Estimates for ideal, clean interfaces

Pm-3m HoRh(110) on R-3c Ni3C(01-12) was studied in surrogate r2SCAN+rVV10, where its work of separation per unit area equals 3.58 J/m^2.